A fitted model's guesses (not simulated directly)

## tetragonal Fe2NiSi2O8 (P4bm, No. 100)
ML-r2SCAN results
ε(0): 10